# Surrogate-model predictions for known or invented materials (not simulated directly)

With ML-r2SCAN+rVV10, we obtain for Y4Se2Te [R-3m] a shear modulus of elasticity of 35.1 GPa.
With ML-DFT-r2SCAN, we obtain for the N impurity in Ni at T = 500 K a Gibbs free energy of grain boundary segregation of -0.89 eV.